Machine-learning estimates, not calculations

Within ML-HSE06, the W_Be-H_i pair in wurtzite BeO (remark: shallow levels aren't counted) is found to have a transition level above valence band (0/-1) of 7.08 eV.